Estimates, from a fitted model

Columns: ML-estimated lattice parameter a [ångströms]; ML-estimated enthalpy of formation from the elements [eV/atom]; ML-estimated isotropic shear modulus [GPa]
P63 Dy3InMoO9 8.58, -3.04, 63
I213 Sb2Pt3S2 8.53, -0.44, 16
P-6m2 Sr5Al5Ge 6.43, -0.38, 24
P63mc LiSbCd 5.591, -0.43, 22
Im-3m CrPd4 4.423, -0.10, 61
P4/mmm AgGaHg2 4.626, -0.06, 15
Ia-3 Sc1.91Nd0.09O3 10.95, -3.95, 90
P-31m N10In7I 8.26, 0.01, 59
Im-3m ZrTa 3.414, -0.03, 28
P4/nmm EuAgTeF 4.349, -2.07, 22
P-62m HfAlAs 5.376, -0.83, 65
P42/mnm NVO4 7.02, -1.20, 15
Pm-3m HoPPd3 5.588, -1.00, 47
P-62c FeGePt 5.808, -0.33, 47
I41md Ti0.89Hf0.11As 3.857, -1.00, 71
I4/mmm Ca2MgO3F 3.705, -3.33, 67